ML-r2SCAN with hybrid band edges predicts that an a-La<sub>0.7</sub>Zn<sub>0.3</sub>O<sub>1.16</sub>N<sub>0.13</sub> gate dielectric on 4H-SiC (remark: a learned potential made the glass; this method failed a lab check) has an electron tunneling barrier of -0.20 eV.